Task: estimate the ML-HSE06 result for intermetallic Y₂ZrZn₆Ga₁₂ (P4/nbm).
Answer: predicted band gap 0.00 eV

Task: estimate the ML-HSE06 result for Ba₄SiSnAs₂O₁₃ (P3̄).
Answer: predicted band gap 4.67 eV

Task: estimate the ML-HSE06 result for BaPdGe2 (Cmcm).
Answer: predicted band gap 0.00 eV

Task: estimate the ML-HSE06 result for Na6Ge2O7 (P21).
Answer: predicted band gap 4.68 eV

Task: estimate the ML-HSE06 result for ZnSn₇(SCN)₈F₈ (Cm).
Answer: predicted band gap 3.63 eV

Task: estimate the ML-HSE06 result for Hf₄TiN₄ (hafnium titanium nitride) (I4/m).
Answer: predicted band gap 0.00 eV

Q: What does ML-HSE06 give for Tl2MgUSe4 (P2/m)?
A: The predicted band gap is 1.56 eV.

Q: What does ML-HSE06 give for La₅Si₃N₉ (Cmce)?
A: The predicted band gap is 2.91 eV.

Q: What does ML-HSE06 give for Sm3TiInS6O2 (P21/m) (remark: 4f levels left out)?
A: The predicted band gap is 1.83 eV.

Q: What does ML-HSE06 give for Ag₂Mn₂C₁₂O₁₂·2H₂O (P2₁/c)?
A: The predicted band gap is 3.37 eV.

Q: What does ML-HSE06 give for Tl2Sn2Te3 (I213)?
A: The predicted band gap is 0.62 eV.

Q: What does ML-HSE06 give for SrSnTeSe (Pmm2)?
A: The predicted band gap is 0.57 eV.

Q: What does ML-HSE06 give for La₃Sc₃B₂O₁₅ (P3̄)?
A: The predicted band gap is 3.83 eV.

Q: What does ML-HSE06 give for C₁₂H₈N₂O₄Mn (Cm)?
A: The predicted band gap is 3.07 eV.

Task: estimate the ML-HSE06 result for DyZn4SO6 (Fdd2) (remark: 4f levels left out).
Answer: predicted band gap 1.33 eV

Task: estimate the ML-HSE06 result for CsKCdI4 (P21/m).
Answer: predicted band gap 3.79 eV

Q: What does ML-HSE06 give for NaHgPb (P63mc)?
A: The predicted band gap is 0.00 eV.

Q: What does ML-HSE06 give for Cs2VCoSnTeO10 (P1)?
A: The predicted band gap is 3.35 eV.

Q: What does ML-HSE06 give for Zn2Ga6O11 (P21)?
A: The predicted band gap is 3.85 eV.

Q: What does ML-HSE06 give for Au₂SbS₂ (C2/m)?
A: The predicted band gap is 1.47 eV.

Task: estimate the ML-HSE06 result for intermetallic CaRu₂Ga₂ (Fddd).
Answer: predicted band gap 0.05 eV

Task: estimate the ML-HSE06 result for MgMnAlS4 (Pm).
Answer: predicted band gap 0.64 eV

Task: estimate the ML-HSE06 result for Tl₃CrBr₆ (thallium chromium bromide) (R3̄c).
Answer: predicted band gap 2.35 eV

Task: estimate the ML-HSE06 result for N10H22 (P-1).
Answer: predicted band gap 4.75 eV